Estimates from a network trained on simulations for known or invented materials:

ML-r²SCAN gives amorphous 90SiO2·10TiO2 (remark: a learned potential made the glass) an E_form of -2.93 eV atom⁻¹.